Output of a DFT surrogate for materials that may not exist.

Calculations on the (112) surface of CaOsB2 in Pnma with ML-r2SCAN meta-GGA yield a vacuum work function of 3.6 eV.

Calculations on Sr2Ni3O4Cl2 in I4/mmm, #139 with ML-r2SCAN meta-GGA yield a m_h of 1.3 m_e.

With ML-BEEF-vdW, on RPBE's structures, we obtain for TiNb2WO8(201) surface in C2/m, #12 an energy of adsorption E_ad of hydrogen at the BEEF-vdW level of -0.2 eV.

With ML-r2SCAN+rVV10, we obtain for Ca(001) in contact with ZrO2-terminated BaZrO3(001) (cubic perovskite type) (remark: this method failed a lab check) a reversible work per unit area to separate the interface into two free surfaces of 1.3 J/m².

Calculations on amorphous Sn79Mo12Ga9 oxide with ML-r2SCAN+rVV10 (remark: a learned potential made the glass) yield a modulus of elasticity of 118 GPa.

With ML-r2SCAN+rVV10, we obtain for 2L-Ta2CS2 (remark: this method failed a lab check) an energy per unit area required to separate the layers of 0.38 J/m².

With ML-r2SCAN+rVV10 with HSE06 band edges, we obtain for Pt3Sn(111) on ZnTiO3(0001) (ilmenite structure) an E_c − E_F at the interface of 2.3 eV.

Calculations on amorphous Al39Ge32Fe29 oxide with ML-r2SCAN+rVV10 (remark: a learned potential made the glass) yield a modulus of elasticity of 102 GPa.

With ML-r2SCAN+U, we obtain for LiNiPO4·H2O(100) surface in Pmn21, #31 (from the bulk band edges) an E_vac − E_VBM of 6.8 eV.

Calculations on PuMnRh2 in R-3m, #166 with ML-r2SCAN meta-GGA yield a plasma frequency ω_p of 2.5 eV.

Calculations on Mn3Ga4PdAu in C2/m with ML-r2SCAN meta-GGA yield a G of 41 GPa.

Calculations on the ML Bi2Se3/Al(111) interface with ML-r2SCAN+rVV10 yield a work of separation without relaxation of 0.5 J/m².

Calculations on amorphous La10.8B10.8W9.8Si2.4O66.3 with ML-r2SCAN+rVV10 (remark: a learned potential made the glass) yield a density of 5.2 g/cm3.

Calculations on Ba4Sb2Te7 in P-3m1, #164 with ML-r2SCAN meta-GGA yield a bulk modulus B_0 of 26 GPa.

Calculations on Fm-3m Ag(111) on P42/mnm SnO2(100) with ML-r2SCAN+rVV10 (remark: this method failed a lab check) yield a work per unit area to separate the interface into two free surfaces of 1.0 J/m².

Calculations on Ti5SiC2 in I4/mcm, #140 with ML-r2SCAN meta-GGA yield a G of 108 GPa.

With ML-r2SCAN+rVV10, we obtain for C17H12FNO in P21/c, #14 a G of 5 GPa.

With ML-r2SCAN+rVV10 with HSE06 band edges, we obtain for the ML HfSe2/Ti3C2Cl2 interface (remark: this method failed a lab check) an E_c − E_F at the interface of 0.2 eV.

Calculations on Mg migration by the vacancy mechanism in MgRh2Ge2 in I4/mmm (path: the easiest) with ML-r2SCAN on a learned potential's paths yield a migration barrier of 1.6 eV.

Calculations on Zr2TiGeO8(100) surface in Pbcn, #60 with ML-r2SCAN meta-GGA yield a specific surface energy of 1.2 J/m².

With ML-r2SCAN+rVV10, we obtain for amorphous Ta58Si27Te15 oxide (remark: a learned potential made the glass) a density of 5.8 g/cm3.

Calculations on the neutral O vacancy in scandium niobate in P2/c, #13 (O-rich) with ML-r2SCANh yield a ΔE_f of 6.2 eV.

With ML-r2SCAN meta-GGA, we obtain for Pr3YSc2In4 in Immm, #71 a bulk resistivity at room temperature of 105 uOhm cm.

With an ML model of a learned potential, we obtain for amorphous silicon-antimony (86 at.% Si and 14 at.% Sb) a density of 4.0 g/cm3.

With ML-r2SCAN meta-GGA, we obtain for crystalline VWN2 on Al2O3 (remark: a learned potential made the glass; this method failed a lab check) an effective metal work function of 3.8 eV.

With ML-r2SCAN meta-GGA, we obtain for Mg15Sc48AuN16 in Fmm2, #42 a G of 50 GPa.

Calculations on Be3Ti on Al2O3, with 7 interfacial O atoms per nm² with ML-r2SCAN meta-GGA (remark: a learned potential made the glass; this method failed a lab check) yield an effective metal work function of 3.9 eV.

Calculations on Cu2Ga2SeS3 in C2, #5 with ML-r2SCAN meta-GGA yield a static ε_r of 10.

Calculations on P21/c TaON(100) on Pnma Sb2S3(100) with ML-r2SCAN+rVV10 (remark: this method failed a lab check) yield a work per unit area to separate the interface into two free surfaces of 0.5 J/m².

Calculations on Cu(111) in contact with KBr(001) (rock salt type) with ML-r2SCAN+rVV10 with HSE06 band edges yield an E_c − E_F at the interface of 2.4 eV.

With an ML model of a dielectric-dependent hybrid with spin–orbit coupling, we obtain for β-Al1.5In0.5O3/β-Al0.75In0.5Ga0.75O3 on β-Ga2O3(010) (remark: this method failed a lab check) a conduction band offset ΔE_c (positive if lower in β-Al1.5In0.5O3) of -0.9 eV.

Calculations on LaAcO3 in Pnma, #62 with ML-HSE06 hybrid DFT yield an ε_∞ of 4.0.